Estimated by a model fitted to DFT

Within surrogate r2SCAN+rVV10, hexagonal NiSb(101̄1) on cubic Cu₃Au(100) is found to have an interface separation energy of 2.81 J/m².
Within surrogate r2SCAN+rVV10, Pnnm Pd2B(010) on Fm-3m TaC(100) is found to have an interface separation energy of 2.25 J/m².
Within surrogate r2SCAN+rVV10, cubic LaRu₂(110) on hexagonal TaB₂(101̄1) is found to have an interface separation energy of 3.77 J/m².
TiSi₂(010) (Cmcm) on cubic HfN(100) was studied in surrogate r2SCAN+rVV10, where its interface separation energy equals 2.6 J/m².
Within surrogate r2SCAN+rVV10, tetragonal CuAlSe₂(110) on cubic ZrOS(110) is found to have an interface separation energy of 1.26 J/m².
Within surrogate r2SCAN+rVV10, MgB-terminated MgB₂(101̄4) (aluminium diboride structure) with a Rh(001) overlayer (remark: this method has passed no lab check, and failed one on pairs that react) is found to have a work of interfacial separation per unit area of 4.09 J/m².
Within surrogate r2SCAN+rVV10, P4/mmm MnIr(110) on Cmcm BaPd(111) is found to have an interface separation energy of 2.41 J/m².
Within surrogate r2SCAN+rVV10, cubic Li₃Sb(110) on cubic Si(100) is found to have an interface separation energy of 1.4 J/m².
Within surrogate r2SCAN+rVV10, hexagonal Nb₃Se₄(101̄0) on body-centered tetragonal In(110) is found to have an interface separation energy of 1.28 J/m².
Within surrogate r2SCAN+rVV10, Pnma CsPbBr3(010) on P4/nmm LaSF(001) is found to have an interface separation energy of 0.6 J/m².
rhombohedral As(0001) on trigonal TiTe₂(0001) was studied in surrogate r2SCAN+rVV10, where its interface separation energy equals 0.43 J/m².
cubic LaPt₂(111) on CsCl-type ThTe(111) was studied in surrogate r2SCAN+rVV10, where its interface separation energy equals 3.31 J/m².